Formula  Symmetry  Case  Theory  Surface energy [J/m²]
Si18H16CdN14O2  P-1  (001) surface  ML-r2SCAN+rVV10  0.09